Estimated by a model fitted to DFT

α-Al2O3, K at an Al site next to a Co interstitial by surrogate HSE06 (remark: shallow levels aren't counted) => -2/-3 level relative to the VBM 7.81 eV
monoclinic HfO2 [P21/c], one Li atom in place of a host Hf atom paired with Si at a site normally held by Hf at nearest-neighbour distance by surrogate HSE06 => defect-pair binding energy for Li_Hf(0) + Si_Hf(0) → Li_Hf–Si_Hf(0) 1.25 eV
ZnO [P63mc], vacancy-mediated Fe diffusion, wurtzite, on Zn's site, paired with a vacancy of Zn, charge -1 by estimated HSE06 => migration enthalpy 1.19 eV
anatase TiO2, O vacancy paired with an extra, interstitial Co atom by ML-predicted HSE06 => defect-pair binding energy for v_O(+2) + Co_i(+2) → v_O–Co_i(+4) -0.31 eV
C, O_C–V_C pair in the -1 charge state, diamond-cubic by surrogate r2SCAN => migration barrier 5.58 eV
β-Ga2O3, complex of a single O interstitial and one Li atom in place of a host Ga atom at nearest-neighbour separation by ML-predicted HSE06 (remark: shallow levels aren't counted) => ε(-2/-4) referenced to the valence band edge 4.1 eV
silicon, first-neighbour pair formed by Pt substituting for Si and substitutional Be on the Si site by ML-HSE06 => binding energy (Fermi level at mid-gap) 1.22 eV
wurtzite AlN, O interstitial next to Zr on the Al sublattice by ML-HSE06 => binding energy (positive if they attract) (Zr_Al(+1) + O_i(-2) → Zr_Al–O_i(-1)) 2.06 eV
Y2O3 [Ia-3], Na interstitial [+1], bixbyite by ML-predicted HSE06 => hopping barrier for long-range diffusion 1.4 eV
zinc-blende GaAs, oxygen atom occupying an arsenic site beside substitutional fluorine on the arsenic sublattice by ML-predicted HSE06 (remark: shallow levels aren't counted) => +1/-1 thermodynamic level (from VBM) 1.05 eV
orthorhombic Si2N2O, first-neighbour pair formed by the S_O substitutional defect and the Fe_i defect by surrogate HSE06 => binding energy in the neutral charge state 0.54 eV
h-BN [P63/mmc], Ca_B-Fe_B pair by surrogate HSE06 => binding energy with pair and constituents neutral 1.14 eV
4H-SiC, nearest-neighbour configuration of the Cu_i defect and a single Mg atom replacing Si by surrogate HSE06 => binding energy, neutral complex from neutral partners 3.35 eV
ZnS [F-43m], -2 state of Zn-site Sr with an adjacent Zn vacancy, zinc-blende by ML-predicted r2SCAN => kinetic barrier to long-range diffusion 1.83 eV
MgO [Fm-3m], interstitial N beside Ba in place of one Mg atom by estimated HSE06 => fixed-charge binding energy for Ba_Mg(0) + N_i(-1) → Ba_Mg–N_i(-1) 0.22 eV
SiO2 [P3221], interstitial Ga diffusion, α-quartz, charge +1 by ML-predicted HSE06 => rate-limiting migration barrier 0.23 eV
m-ZrO2, nearest-neighbor pair of oxygen on the zirconium site and carbon in place of one oxygen atom by estimated HSE06 => binding energy (positive if they attract) (between neutral defects) 4.71 eV
InGaZnO4 [P2/m], Li on Zn's site next to Zr on Ga's site, an ordered alloy by estimated HSE06 => binding energy (Fermi level at the conduction band's bottom) 0.52 eV
2H-WSe2 [P63/mmc], nearest-neighbour pair of a single C atom replacing Se and one C atom in place of a host Se atom by ML-predicted HSE06 => binding energy (positive if they attract) (between neutral defects) 1.04 eV
In2O3 [Ia-3], P on O moving with a neighbouring V_O carrying total charge +1, bixbyite by surrogate r2SCAN => activation energy for migration 2.31 eV
CuAu-type InGaAs2, Sn_In substitution paired with a Ti_In substitution, an ordered alloy by surrogate HSE06 => binding energy at E_F = mid-gap -0.27 eV
bulk 2H-WS2, interstitial C next to interstitial Ni by ML-estimated HSE06 (remark: shallow levels aren't counted) => +1/0 thermodynamic level (from VBM) 0.53 eV
SiGe, ordered as zinc blende (the real alloy is random), nearest-neighbour configuration of substitutional Ca on the Ge site and the Si monovacancy by estimated HSE06 (remark: shallow levels aren't counted) => position of the +1/0 level above the VBM 0.03 eV
Y3Al5O12, Ba on interstitial sites, q = +2, garnet by ML-predicted r2SCAN => migration barrier 1.33 eV